{"compound": "Au₅Y₂Ge₂", "space_group": "Cmcm", "method": "ML-r2SCAN", "plasmonic quality −ε1/ε2 at 633 nm": 0.1}
{"compound": "CaSc₂Al₃", "space_group": "P4/mmm", "method": "ML-r2SCAN", "resistivity times mean free path along worst axis [×10⁻¹⁶ Ω m²]": 38}
{"compound": "SrEu₂Ge₆Au₇", "space_group": "P4/mbm", "method": "ML-r2SCAN", "absorption of a small sphere in water (400 to 700 nm) [μm²/μm³]": 18}
{"compound": "In₃Te₃I", "space_group": "Pnma", "method": "ML-r²SCAN+rVV10 shifted to the HSE06 gap", "estimated onset above band gap [eV]": 0.15}
{"compound": "BaSeO₃ (barium selenite)", "space_group": "P2₁/m", "method": "ML-r²SCAN shifted to the HSE06 gap", "refractive index at long wavelengths": 1.8}
{"compound": "Ga₂Si₂TeSe", "space_group": "R3m", "method": "ML-HSE06", "estimated band gap with spin-orbit coupling [eV]": 1.1}
{"compound": "Mg3Zn3Mo2N8", "space_group": "P1", "method": "ML-r2SCAN", "total infrared intensity [km/mol]": 16281}
{"compound": "Ba₄NiGa₃", "space_group": "Pmm2", "method": "ML-r2SCAN", "mean interband ε2 from 800 to 2500 nm": 23}
{"compound": "La3GaO6", "space_group": "P2/m", "method": "ML-r2SCAN", "minimum lattice thermal conductivity [W/(m K)]": 0.9}
{"compound": "Ta₅ZnAl₃", "space_group": "P6₃/mcm", "method": "ML-r2SCAN", "longitudinal sound speed [km/s]": 5.3}
{"compound": "RaCa₃Sn₂", "space_group": "Pmc2₁", "method": "ML-r2SCAN", "estimated least direct gap with spin-orbit coupling [eV]": 0.4}
{"compound": "NbPdRh₂", "space_group": "P4/mmm", "method": "ML-r2SCAN", "elastic constant (C66) [GPa]": 147}